These calculated values have been blurred a little, so none is exact

approximate HSE06 run on wurtzite AlN (P63mc), O on N's site next to interstitial N (remark: O_N–N_i(+3) is lower with its parts further apart; the host may rearrange around O_N–N_i(+3)) finished: binding energy (p-type limit, EF = Ev, isolated defects minus complex) = -1.9 eV
approximate HSE06 run on baddeleyite-type HfO2, F substitutional on O neighboring a Ca substitutional on Hf (remark: the host may rearrange around Ca_Hf(0)) finished: binding energy (neutral pair from neutral constituents, isolated defects minus complex) = 5.11 eV
approximate HSE06 run on c-Si, Sn substitutional neighboring an In substitutional finished: binding energy (neutral pair from neutral constituents, isolated defects minus complex) = -0.25 eV
approximate HSE06 run on 2H-MoS2 (P63/mmc, No. 194), interstitial H neighboring a C substitutional on S finished: binding energy (neutral pair from neutral constituents, isolated defects minus complex) = 3.06 eV
approximate HSE06 run on wurtzite GaN, Al substitutional on Ga neighboring an Al substitutional on Ga finished: binding energy (p-type limit, EF = Ev, isolated defects minus complex) = 0.08 eV
approximate HSE06 run on ordered Hf0.5Zr0.5O2 (Pc, No. 7), Ta substitutional on Hf neighboring a N substitutional on O, an ordered alloy (remark: some electrons of N_O–Ta_Hf(-5) may be the host's own; N_O–Ta_Hf(-5) may not be converged; some electrons of Ta_Hf(-4) may be the host's own) finished: binding energy (N(O)^- + Ta(Hf)^4- ⇌ (N(O)-Ta(Hf))^5-, isolated defects minus complex) = -0.32 eV
approximate HSE06 run on beta-Ga2O3, F substitutional on O neighboring a C substitutional on O finished: binding energy (C(O)^2- + F(O)^+ ⇌ (C(O)-F(O))^-, isolated defects minus complex) = 1.75 eV
approximate HSE06 run on sapphire (Al2O3), O self-interstitial neighboring a Ge substitutional on Al finished: binding energy (neutral pair from neutral constituents, isolated defects minus complex) = 1.96 eV
approximate HSE06 run on beta-SiC, Al substitutional on Si neighboring an Al substitutional on Si (remark: Al_Si(0) may not be converged) finished: binding energy (Al(Si)^- + Al(Si)^0 ⇌ (Al(Si)-Al(Si))^-, isolated defects minus complex) = -0.04 eV
approximate HSE06 run on InGaZnO4 (P2/m, No. 10), Sn substitutional on Ga neighboring a N substitutional on O, an ordered alloy finished: binding energy (N(O)^- + Sn(Ga)^+ ⇌ (N(O)-Sn(Ga))^0, isolated defects minus complex) = 0.8 eV
approximate HSE06 run on cubic diamond (C), Sn substitutional neighboring a Be substitutional finished: binding energy (Be(C)^0 + Sn(C)^0 ⇌ (Be(C)-Sn(C))^0, isolated defects minus complex) = 5.73 eV
approximate HSE06 run on monoclinic ZrO2, Ge substitutional on Zr neighboring a Cl substitutional on O finished: binding energy (neutral pair from neutral constituents, isolated defects minus complex) = 1.91 eV
approximate HSE06 run on α-SnO, F substitutional on O neighboring a F substitutional on O finished: binding energy (n-type limit, EF = Ec, isolated defects minus complex) = -0.11 eV
approximate HSE06 run on cubic Sc2O3 (Ia-3), Mg on Sc's site next to Mg on Sc's site (remark: the host may rearrange around Mg_Sc–Mg_Sc(+2); the host may rearrange around Mg_Sc(+1)) finished: binding energy (Mg(Sc)^+ + Mg(Sc)^+ ⇌ (Mg(Sc)-Mg(Sc))^2+, isolated defects minus complex) = 1.19 eV
approximate HSE06 run on MgO (Fm-3m, No. 225), Mg vacancy neighboring an Al substitutional on Mg finished: binding energy (Al(Mg)^+ + V(Mg)^0 ⇌ (Al(Mg)-V(Mg))^+, isolated defects minus complex) = -0.27 eV
approximate HSE06 run on HfSiO4 (I41/amd), N on O's site next to P on Si's site finished: binding energy (N(O)^+ + P(Si)^+ ⇌ (N(O)-P(Si))^2+, isolated defects minus complex) = 0.24 eV
approximate HSE06 run on wurtzite ZnO, Li substitutional on Zn neighboring a Li substitutional on Zn (remark: Li_Zn probably holds its hole too weakly here) finished: binding energy (EF = Ev + Eg/2, isolated defects minus complex) = -0.79 eV
approximate HSE06 run on cubic BN, C substitutional on B neighboring a Be substitutional on B finished: binding energy (neutral pair from neutral constituents, isolated defects minus complex) = 6.11 eV
approximate HSE06 run on sphalerite ZnTe, Te vacancy neighboring a Cl substitutional on Te (remark: the host may rearrange around Cl_Te–v_Te(+1); v_Te can rearrange into a lower defect) finished: binding energy (Cl(Te)^+ + V(Te)^0 ⇌ (Cl(Te)-V(Te))^+, isolated defects minus complex) = 0.57 eV
approximate HSE06 run on diamond-cubic Ge (Fd-3m), N on Ge's site next to interstitial H finished: binding energy (N(Ge)^- + H(i)^+ ⇌ (N(Ge)-H(i))^0, isolated defects minus complex) = 2.25 eV
approximate HSE06 run on hexagonal La2O3 (P-3m1, No. 164), interstitial H neighboring a Sr substitutional on La finished: binding energy (Sr(La)^- + H(i)^- ⇌ (Sr(La)-H(i))^2-, isolated defects minus complex) = -0.11 eV
approximate HSE06 run on tetragonal SrTiO3 (I4/mcm, No. 140), interstitial H neighboring an Al substitutional on Ti (remark: sensitive to the host's soft mode; the perfect host can distort, which the reference lacks) finished: binding energy (neutral pair from neutral constituents, isolated defects minus complex) = 3.34 eV
approximate HSE06 run on beta-Si3N4, Si on the N site neighboring a Mg substitutional on Si finished: binding energy (Mg(Si)^0 + Si(N)^2+ + h⁺ ⇌ (Mg(Si)-Si(N))^3+, isolated defects minus complex) = 9.36 eV
approximate HSE06 run on bixbyite In2O3 (Ia-3), Mg on In's site next to Zr on In's site finished: binding energy (EF = Ev + Eg/2, isolated defects minus complex) = 0.81 eV
approximate HSE06 run on 2H-WSe2 (P63/mmc, No. 194), W vacancy neighboring a N substitutional on Se (remark: N_Se–v_W(0) is lower with its parts further apart) finished: binding energy (N(Se)^0 + V(W)^0 ⇌ (N(Se)-V(W))^0, isolated defects minus complex) = -0.19 eV
approximate HSE06 run on alpha-quartz SiO2 (P3221), Ga on Si's site next to interstitial Na finished: binding energy (neutral pair from neutral constituents, isolated defects minus complex) = 6.99 eV
approximate HSE06 run on quartz-type GeO2, Hf substitutional on Ge neighboring a F substitutional on O (remark: F_O–Hf_Ge(-1) has rearranged away from the named sites) finished: binding energy (F(O)^- + Hf(Ge)^0 ⇌ (F(O)-Hf(Ge))^-, isolated defects minus complex) = 0.37 eV
approximate HSE06 run on cubic BAs (F-43m), As on B's site next to a vacancy of B finished: binding energy (n-type limit, EF = Ec, isolated defects minus complex) = 1.72 eV
approximate HSE06 run on zinc-blende Si0.5Ge0.5, Sn substitutional on Ge neighboring a B substitutional on Ge, an ordered alloy (remark: B_Ge–Sn_Ge(-1) can rearrange into a lower defect; Sn_Ge(0) can rearrange into a lower defect) finished: binding energy (B(Ge)^- + Sn(Ge)^0 ⇌ (B(Ge)-Sn(Ge))^-, isolated defects minus complex) = 0.06 eV